Surrogate-model predictions

CaO (100)/ScAuSn (100) junction by ML-r2SCAN+rVV10 => work of separation 0.67 J/m²
PrCd (111)/tetragonal YSi$_{2}$ (001) junction by ML-r2SCAN+rVV10 => work of separation 2.22 J/m²
Co (0001) on top of anti-anatase-structured Mo$_{2}$N (001) by ML-r2SCAN+rVV10 (remark: this method has passed no lab check, and failed one on pairs that react) => work of separation 3.66 J/m²
TaSb$_{2}$ (001)/cubic CdS (110) junction by ML-r2SCAN+rVV10 (remark: this method failed a lab check: work of separation) => work of separation 1.68 J/m²
MoP (0001)/TlInS$_{2}$ (0001) junction by ML-r2SCAN+rVV10 (remark: this method failed a lab check: work of separation) => work of separation 1.06 J/m²
ScSi (010)/ZrTe (10-11) junction by ML-r2SCAN+rVV10 => work of separation 2.09 J/m²
cubic ZnS (110)/NdN (100) junction by ML-r2SCAN+rVV10 => work of separation 0.9 J/m²
VNi$_{3}$ (112)/BiO$_{2}$ (111) junction by ML-r2SCAN+rVV10 (remark: this method failed a lab check: work of separation) => work of separation 4.53 J/m²
IrO$_{2}$ (100)/LiRhO$_{2}$ (10-14) junction by ML-r2SCAN+rVV10 (remark: this method failed a lab check: work of separation) => work of separation 2.41 J/m²
CdF$_{2}$ (111)/Li$_{3}$P (0001) junction by ML-r2SCAN+rVV10 => work of separation 0.82 J/m²
CaTi$_{2}$O$_{4}$ (001)/PtCoO$_{2}$ (11-20) junction by ML-r2SCAN+rVV10 => work of separation 3.14 J/m²
Mo$_{2}$B (001)/Cu$_{2}$WS$_{4}$ (001) junction by ML-r2SCAN+rVV10 (remark: this method failed a lab check: work of separation) => work of separation 2.31 J/m²
Fd-3m Si(100) on Ibam Na3AgO2(001) by ML-r2SCAN+rVV10 => work of separation 1.44 J/m²
NbRh$_{3}$ (110)/Ru$_{2}$Si (010) junction by ML-r2SCAN+rVV10 => work of separation 4.55 J/m²
Im-3m Mo(110) on Pm-3m FeRh(111) by ML-r2SCAN+rVV10 => work of separation 4.58 J/m²
ScRh$_{3}$ (110)/Ta$_{2}$Se (001) junction by ML-r2SCAN+rVV10 => work of separation 1.73 J/m²
Hf$_{3}$Ge$_{2}$ (111)/ZnSiN$_{2}$ (100) junction by ML-r2SCAN+rVV10 (remark: this method failed a lab check: work of separation) => work of separation 3.03 J/m²
V$_{3}$Ge (100)/CuInO$_{2}$ (11-20) junction by ML-r2SCAN+rVV10 (remark: this method failed a lab check: work of separation) => work of separation 3.03 J/m²
Cr$_{3}$C$_{2}$ (100)/Nb$_{2}$GaC (0001) junction by ML-r2SCAN+rVV10 => work of separation 5.14 J/m²
Er$_{2}$O$_{2}$Se (0001)/HfS$_{2}$ (0001) junction by ML-r2SCAN+rVV10 => work of separation 0.48 J/m²
TiIr$_{3}$ (110)/MgAg (100) junction by ML-r2SCAN+rVV10 => work of separation 3.64 J/m²
MoC (10-10)/ZrRu (111) junction by ML-r2SCAN+rVV10 => work of separation 5.06 J/m²
TaB (001)/Ca$_{2}$Si (100) junction by ML-r2SCAN+rVV10 (remark: this method failed a lab check: work of separation) => work of separation 2.11 J/m²
La (111) on top of ζ-Fe2N-structured V$_{2}$C (110) by ML-r2SCAN+rVV10 (remark: this method has passed no lab check, and failed one on pairs that react) => work of separation 3 J/m²